A fitted model's guesses.

- melt-quenched amorphous La$_{0.58}$Hf$_{0.36}$Ti$_{0.06}$O$_{1.71}$: ML-r2SCAN+rVV10 (remark: a learned potential made the glass) dens. 7.18 g/cc
- Pt3Sn(111) on ZnO(10−10) (wurtzite structure): ML-r2SCAN+rVV10 with HSE06 band edges n-type barrier height 0.49 eV
- Ba$_3$Ca$_8$Ag$_6$Pt$_4$ (space group P$\bar{1}$): ML-r2SCAN meta-GGA ω$_p$ 2.29 eV
- AgFeO$_2$ (space group R$\bar{3}$m), vacant Fe site (VFe), at the chemical potential limit most favorable to the defect: ML-r2SCAN with HSE06 band edges (remark: further charges may be stable) formation energy ΔE$_f$ with the Fermi level at the center of the bandgap 2.80 eV
- Cs$_2$H$_4$TeO$_6$ (space group C2/c): ML-r2SCAN+rVV10 effective hole mass 18.7 m_e
- K$_3$In$_2$RhO$_6$ (space group C2/m): ML-r2SCAN meta-GGA optical permittivity ε$_{opt}$ 4.15
- amorphous Si73Zn27 oxide: ML-r2SCAN meta-GGA (remark: a learned potential made the glass) ε$_s$ 5.34
- Sr$_6$Mn$_3$Fe$_8$Ge$_6$O$_{31}$ (space group P2$_1$): ML-r2SCAN+U average linear thermal expansion coefficient at 300 K 8.8 ×10⁻⁶ K⁻¹
- Fd-3m Lu2Ti2O7(100) on P4/mbm RbAlF4(001): ML-r2SCAN+rVV10 with HSE06 band edges band offset VBM(Lu$_2$Ti$_2$O$_7$) − VBM(RbAlF$_4$) 2.44 eV
- melt-quenched amorphous Si$_{0.77}$Y$_{0.14}$B$_{0.09}$O$_x$N$_y$ (N/(N+O) = 0.48): ML-r2SCAN+rVV10 (remark: a learned potential made the glass) modulus of elasticity 134 GPa
- Y$_3$Al$_3$Cr$_2$O$_{12}$ (space group Ia$\bar{3}$d): ML-r2SCAN+U electron band mass 5.5 m_e
- GeO2 (space group P-3m1), (10-11) surface, from the bulk band edges: ML-r2SCAN meta-GGA valence band maximum below the vacuum level 9.20 eV
- Na$_2$CuO$_2$ (space group C2/m): ML-r2SCAN meta-GGA (remark: without LO-TO splitting) highest Γ-point phonon frequency 563 cm⁻¹
- melt-quenched amorphous Hf$_{0.69}$Te$_{0.17}$Al$_{0.14}$O$_{1.93}$: ML-r2SCAN with HSE06's shift (remark: a learned potential made the glass; this method failed a lab check) estimated Tauc-plot optical bandgap 4.36 eV
- amorphous SiO2/HfO2 with an oxide layer of 75% Nb and 25% Ga: ML-r2SCAN meta-GGA (remark: a learned potential made the glass; this method failed a lab check; the HfO2 is largely crystalline) threshold voltage shift -0.093 V
- V$_2$MgPt$_3$ (space group Pm): ML-r2SCAN meta-GGA elastic shear modulus 87 GPa
- orthorhombic BaCu$_2$S$_2$, (210) facet, from the bulk band edges: ML-HSE06 hybrid DFT valence band maximum below the vacuum level 4.39 eV
- Ba$_{0.5}$Pb$_{0.5}$Hf$_{0.75}$Ge$_{0.25}$O$_3$/PbZrO$_3$ heterostructure, coherently strained to (001)-oriented KNbO$_3$: an ML model of a dielectric-dependent hybrid with spin–orbit coupling (remark: this method failed a lab check) band offset CBM(PbZrO$_3$) − CBM(Ba$_{0.5}$Pb$_{0.5}$Hf$_{0.75}$Ge$_{0.25}$O$_3$) -0.73 eV
- melt-quenched amorphous Si$_{0.64}$La$_{0.31}$Ti$_{0.05}$O$_{1.845}$: ML-HSE06 hybrid DFT (remark: a learned potential made the glass) estimated electronic gap counting tail states 5.25 eV
- Ta$_3$Y$_2$As$_2$ (space group P4$_3$32): ML-r2SCAN meta-GGA ω$_p$ 1.88 eV
- Mn$_3$Pt gate on a-HfSiO$_4$: ML-r2SCAN meta-GGA (remark: a learned potential made the glass) unrelaxed work of adhesion 1.28 J/m²
- SnTe (100) [Fm$\bar{3}$m] grown on CaPtF$_6$ (10$\bar{1}$1) [R$\bar{3}$]: ML-r2SCAN+rVV10 with HSE06 band edges band offset VBM(SnTe) − VBM(CaPtF$_6$) 3.90 eV
- Ta$_2$Sb$_3$Au$_3$ (space group I4/mmm): ML-r2SCAN+rVV10 estimated VBM–CBM gap 0.00 eV
- Ac$_4$Mn$_4$Nb$_3$Co$_3$O$_{21}$ (space group I4/mcm), at T = 300 K: ML-r2SCAN+U isotopically pure lattice thermal conductivity 2.14 W/(m·K)